Predictions of a model fitted to DFT for possibly hypothetical materials.

With ML-r2SCAN+rVV10, we obtain for LaGeSb (space group P6₃mc, No. 186) an Im ε_inter at ħω = 2 eV of 16.

With ML-r²SCAN, we obtain for Ca₃Al₂Si₂ (calcium aluminum silicide) (space group C2/m, No. 12) an Im ε_inter at ħω = 2 eV of 15.

With ML-r²SCAN, we obtain for Ba2NiCuAl2 (space group Ibam) an Im ε_inter at ħω = 2 eV of 12.

Calculations on La2Pd5Zn3 (space group Ibam) with ML-r²SCAN yield an Im ε_inter at ħω = 2 eV of 16.

With ML-r²SCAN, we obtain for intermetallic Rh₃Ga₂Sc (space group Amm2, No. 38) an Im ε_inter at ħω = 2 eV of 17.

With ML-r²SCAN, we obtain for Y6Au5Sb (space group Immm) an Im ε_inter at ħω = 2 eV of 12.

Calculations on Pt₂Ru₇Cu₂ZnMg₄ (space group R3m, No. 160) with ML-r²SCAN yield an Im ε_inter at ħω = 2 eV of 29.

With ML-r²SCAN, we obtain for InW₄N (indium tungsten nitride) (space group Cmcm, No. 63) an Im ε_inter at ħω = 2 eV of 25.

Calculations on GaSbAsPdAu₂ (space group P6̄m2, No. 187) with ML-r²SCAN yield an Im ε_inter at ħω = 2 eV of 20.

Calculations on intermetallic Sr₃Cu₂Au₄ (space group C2/m, No. 12) with ML-r²SCAN yield an Im ε_inter at ħω = 2 eV of 12.

Calculations on intermetallic BaIrTlIn₂ (space group P4/mmm, No. 123) with ML-r²SCAN yield an Im ε_inter at ħω = 2 eV of 19.

Calculations on intermetallic Sr₆CoRh₂Pd (space group R3, No. 146) with ML-r²SCAN yield an Im ε_inter at ħω = 2 eV of 13.

With ML-r²SCAN, we obtain for Ca4In3Si6PtRh2 (space group Pmc21) an Im ε_inter at ħω = 2 eV of 19.

Calculations on intermetallic Co₂NiPt₃ (space group P4/mmm, No. 123) with ML-r²SCAN yield an Im ε_inter at ħω = 2 eV of 26.

Calculations on Ca₂IrPtN (calcium iridium platinum nitride) (space group P4/mmm, No. 123) with ML-r²SCAN yield an Im ε_inter at ħω = 2 eV of 13.

Calculations on HfTa₂Si₃ (hafnium tantalum silicide) (space group Pmc2₁, No. 26) with ML-r²SCAN yield an Im ε_inter at ħω = 2 eV of 21.